Estimated by a model fitted to DFT

With ML-predicted r2SCAN+rVV10, we obtain for Au(001) on Li-terminated γ-LiAlO2-type LiAlO2(101) (remark: this method failed a lab check: a work of adhesion's change between two substrates) a work of separation of 0.63 J/m².
Calculations on an In(001)/CoO(100) stack with ML-predicted r2SCAN+rVV10 (remark: this method failed a lab check: work of separation) yield a work of separation of 0.71 J/m².
Calculations on a fcc Co(110)/PdSi(011) stack with ML-predicted r2SCAN+rVV10 yield a work of separation of 3.57 J/m².
With ML-predicted r2SCAN+rVV10, we obtain for Ba(110) on anti-CdI2-type Nb2C(01−12) (remark: this method has passed no lab check, and failed one on pairs that react) a work of separation of 1.65 J/m².
Calculations on a hexagonal Co(0001)/Ni3Se2(10-11) stack with ML-predicted r2SCAN+rVV10 yield a work of separation of 2.22 J/m².
Calculations on a cubic ZnS(110)/CuBr(110) stack with ML-predicted r2SCAN+rVV10 yield a work of separation of 0.85 J/m².
Calculations on a MnIr(110)/TaB2(0001) stack with ML-predicted r2SCAN+rVV10 yield a work of separation of 5.33 J/m².
With ML-predicted r2SCAN+rVV10, we obtain for Pm-3m PrMg(110) on Fm-3m TiN(100) a work of separation of 1.65 J/m².
Calculations on a SeO2(100)/ZrS2(0001) stack with ML-predicted r2SCAN+rVV10 yield a work of separation of 0.19 J/m².
With ML-predicted r2SCAN+rVV10, we obtain for Fm-3m ScAs(100) on P-3m1 Sc2C(01-11) a work of separation of 1.47 J/m².
With ML-predicted r2SCAN+rVV10, we obtain for an YB12(111)/Li2Te(111) stack (remark: this method failed a lab check: work of separation) a work of separation of 0.8 J/m².
With ML-predicted r2SCAN+rVV10, we obtain for a DyH2(111)/ThGe(100) stack a work of separation of 1.59 J/m².
With ML-predicted r2SCAN+rVV10, we obtain for a Nb(110)/BaCl2(001) stack (remark: this method failed a lab check: work of separation) a work of separation of 0.7 J/m².
With ML-predicted r2SCAN+rVV10, we obtain for a LaRh2(100)/CaAg(010) stack a work of separation of 2.13 J/m².
With ML-predicted r2SCAN+rVV10, we obtain for Fm-3m HgPo(100) on Cmcm HfSi2(010) a work of separation of 2.3 J/m².
Calculations on a MnPt(110)/Hf3Ge2(110) stack with ML-predicted r2SCAN+rVV10 yield a work of separation of 3.9 J/m².
With ML-predicted r2SCAN+rVV10, we obtain for an AuZn(100)/FeSi(100) stack (remark: this method failed a lab check: work of separation) a work of separation of 3.43 J/m².
With ML-predicted r2SCAN+rVV10, we obtain for Fd-3m YPt2(111) on Fm-3m NdTe(100) a work of separation of 2.06 J/m².
Calculations on Ca(111) on Sn-ended Zr2SnC(0001) (211 MAX structure) with ML-predicted r2SCAN+rVV10 (remark: this method has passed no lab check, and failed one on pairs that react) yield a work of separation of 2.4 J/m².
With ML-predicted r2SCAN+rVV10, we obtain for a Ho(0001)/ScGe(001) stack a work of separation of 2.45 J/m².
Calculations on a Ti8C5(01-15)/AlB2(0001) stack with ML-predicted r2SCAN+rVV10 yield a work of separation of 3.97 J/m².
Calculations on a V2C(110)/FeNi(001) stack with ML-predicted r2SCAN+rVV10 yield a work of separation of 4.44 J/m².
With ML-predicted r2SCAN+rVV10, we obtain for a B13C2(01-12)/ZnO(11-20) stack (remark: this method failed a lab check: work of separation) a work of separation of 3.55 J/m².
With ML-predicted r2SCAN+rVV10, we obtain for an YbIn(111)/HfTe2(0001) stack a work of separation of 1.02 J/m².
With ML-predicted r2SCAN+rVV10, we obtain for a WC(11-20)/Ba3MgNb2O9(0001) stack (remark: this method failed a lab check: work of separation) a work of separation of 2.33 J/m².
With ML-predicted r2SCAN+rVV10, we obtain for a Rh(100)/BaAu2P4(001) stack (remark: this method failed a lab check: work of separation) a work of separation of 4.11 J/m².
With ML-predicted r2SCAN+rVV10, we obtain for an As(0001)/Dy(0001) stack a work of separation of 2.02 J/m².
With ML-predicted r2SCAN+rVV10, we obtain for a Pb2ZrTiO6(100) [perovskite (110)]/MgAl2O4(110) stack a work of separation of 2.89 J/m².
Calculations on R-3c NdAlO3(10-14) on F-43m TaRuSb(110) with ML-predicted r2SCAN+rVV10 yield a work of separation of 1.74 J/m².
With ML-predicted r2SCAN+rVV10, we obtain for a LaMg2(110)/ZnTe(110) stack (remark: this method failed a lab check: work of separation) a work of separation of 1.52 J/m².
With ML-predicted r2SCAN+rVV10, we obtain for P63/mmc Pt2B(0001) on P42/mnm CoGa3(111) a work of separation of 3.28 J/m².
Calculations on a ZrB2(10-11)/PdSi(011) stack with ML-predicted r2SCAN+rVV10 yield a work of separation of 2.73 J/m².